Formula	Space group	Case	Method	Remark	Result
SiO<sub>2</sub>/HfO<sub>2</sub> (amorphous, oxide dipole layer with B/Sc = 75/25)	-	-	ML-DFT (r2SCAN)	a learned potential made the glass; this method failed a lab check; the HfO2 is largely crystalline	threshold voltage shift ΔV<sub>th</sub> -0.187 V
CrBiSbPbS<sub>3</sub>O<sub>3</sub>	R-3	-	ML-DFT (r2SCAN)	-	estimated band gap E<sub>g</sub> 1.17 eV
CaGeTe<sub>2</sub>	R-3m	300 K	ML-DFT (r2SCAN)	-	κ<sub>lat</sub> without phonon-isotope scattering 1.23 W m⁻¹ K⁻¹
B<sub>3</sub>Ru<sub>5</sub>Rh<sub>16</sub>	R-3	(01-12) surface	ML-DFT (r2SCAN)	-	work function 4.85 eV
AuBiSe<sub>2</sub>	Pna2<sub>1</sub>	-	ML-hybrid DFT (HSE06)	-	static dielectric constant 21.5
Cr<sub>4</sub>GaAgN<sub>2</sub>O<sub>10</sub>	P-1	-	ML-DFT (r2SCAN)	-	high-frequency dielectric constant 5.89
Cs<sub>4</sub>LiTiH<sub>3</sub>Pd<sub>3</sub>O<sub>12</sub>	P1	-	ML-hybrid DFT (HSE06)	-	E<sub>f</sub> -1.35 eV per atom
YMg<sub>3</sub>P<sub>8</sub>	C2/c	Si on the P site	an ML model of the study of a defect (r2SCAN, against HSE06's band edges)	further charges may be stable	E<sub>form</sub> (mid-gap Fermi level, growth conditions favoring the defect) 1.35 eV
MgGeO<sub>3</sub>	R-3	C on the Ge site, Δμ at the growth limit of lowest defect ΔH<sub>f</sub>	ML-r2SCAN with HSE06 band edges	further charges may be stable	E<sub>form</sub> (E<sub>F</sub> at midgap) 3.10 eV
Sr<sub>2</sub>MgC	Cmcm	-	ML-DFT (r2SCAN)	-	compression modulus 27.5 GPa
La	P63/mmc	dilute Si solute	ML-DFT (r2SCAN)	-	solution energy referenced to the solute's elemental chemical potential -1.04 eV
Ca<sub>7</sub>Ir	Fm-3m	-	ML-DFT (r2SCAN)	-	intraband plasma frequency 2.91 eV
HfPdO<sub>3</sub>	P1	-	ML-hybrid DFT (HSE06)	-	static dielectric constant 16.1
a-GeSiTeSe (atomic ratio Ge:Si:Te:Se = 18:21:32:29)	-	-	ML-r2SCAN with HSE06's shift	a learned potential made the glass; this method failed a lab check	estimated optical gap E<sub>opt</sub> from Tauc extrapolation 1.13 eV
Rb<sub>2</sub>Rh<sub>2</sub>B<sub>2</sub>P<sub>4</sub>O<sub>16</sub>(OH)<sub>2</sub>	P-1	-	ML-DFT (r2SCAN)	-	optical dielectric constant calculated with r2SCAN 3.05
RbSc<sub>2</sub>Cr<sub>2</sub>GaO<sub>11</sub>	P-3	-	ML-DFT (r2SCAN)	-	m<sub>e</sub>* 4.6 mₑ
Pm-3m TiIr3(100) on I4/mcm Ba3TiS5(001)	-	-	ML-r2SCAN+rVV10	this method failed a lab check	interface separation energy 1.69 J/m²
amorphous Si51P30Ca14Y5 oxide	-	-	ML-r2SCAN+rVV10	a learned potential made the glass	modulus of elasticity 59 GPa
KTlPb<sub>2</sub>Cl<sub>6</sub>	R3	-	ML-DFT (r2SCAN)	-	optical dielectric constant calculated with r2SCAN 3.58
W<sub>4</sub>RuSi<sub>3</sub>	I4/mcm	(321) surface	ML-DFT (r2SCAN)	-	work function 4.62 eV
GaSb/In<sub>0.5</sub>Al<sub>0.5</sub>As<sub>0.5625</sub>Sb<sub>0.4375</sub> heterojunction on a (001) InAs substrate	-	-	ML-HSE06 + spin-orbit coupling	this method failed a lab check	electron barrier from GaSb into In<sub>0.5</sub>Al<sub>0.5</sub>As<sub>0.5625</sub>Sb<sub>0.4375</sub> -0.11 eV
CsKNa<sub>2</sub>I<sub>4</sub>	P2/m	-	ML-r2SCAN+rVV10	-	hole mass 2.11 mₑ
a-AsSe (atomic ratio As:Se = 48:52)	-	-	ML-r2SCAN with HSE06's shift	a learned potential made the glass; this method failed a lab check	estimated optical gap E<sub>opt</sub> from Tauc extrapolation 1.46 eV
Ba<sub>4</sub>MnGa<sub>2</sub>Ni<sub>7</sub>Rh<sub>6</sub>	P4/mbm	-	ML-DFT (r2SCAN)	-	compression modulus 87 GPa
Pd<sub>5</sub>In<sub>3</sub>/β-Ga<sub>2</sub>O<sub>3</sub>(001) Schottky contact	-	-	ML-r2SCAN with HSE06 band edges	this method failed a lab check	n-type barrier height 1.11 eV
MgAu(100) (Pm-3m)/CuBSe<sub>2</sub>(110) (I-42d) contact	-	-	ML-r2SCAN+rVV10 with HSE06 band edges	this method failed a lab check	n-type barrier height 1.41 eV
K2SnCl4	I4/mmm	-	ML-r2SCAN+U+rVV10	-	m<sub>e</sub>* 0.38 mₑ
amorphous Co66N15Si19	-	-	ML-DFT (r2SCAN)	a learned potential made the glass	mass density (ρ) 7.38 g/cc
ScAu<sub>4</sub>Zn<sub>3</sub>	R-3m	-	ML-DFT (r2SCAN)	-	compression modulus 121 GPa
Ca<sub>6</sub>HfZnW<sub>2</sub>N<sub>10</sub>	I4/mmm	-	ML-hybrid DFT (HSE06)	-	estimated band gap E<sub>g</sub> 0.90 eV
Sc<sub>5</sub>Rh<sub>6</sub>In	P-43m	-	ML-DFT (r2SCAN)	-	intrinsic resistivity at 300 K 8.0 μΩ cm
a-Ta–Zr–Y–O (19 at.% Ta, 8.9 at.% Zr, 2.8 at.% Y and 69.4 at.% O)	-	-	ML-DFT (r2SCAN)	a learned potential made the glass	static k value 20.1